Predictions of a model fitted to DFT:

the Zn0.5Hg0.5Te/Cd0.5625Zn0.4375Te heterojunction on a (001) CdSe0.875Te0.125 substrate was studied in ML-HSE06 + spin-orbit coupling (remark: this method failed a lab check), where its hole barrier from the first layer into the second equals 0.25 eV.
WIr5Ga4 (P4/mmm, #123) was studied in ML-r2SCAN, where its bulk modulus equals 265 GPa.